1. Li3Sc3TiSe8 (space group P1): ML-r2SCAN transverse acoustic velocity 2.57 km s⁻¹
2. Y2Co3Ge (space group P-3m1, trigonal): ML-r2SCAN transverse acoustic velocity 2.61 km s⁻¹
3. N3H5AgOS2 (space group P2_1/c, monoclinic): ML-r²SCAN+rVV10 transverse acoustic velocity 1.87 km s⁻¹
4. SrSnIrO6 (space group P312, trigonal): ML-r2SCAN transverse acoustic velocity 2.61 km s⁻¹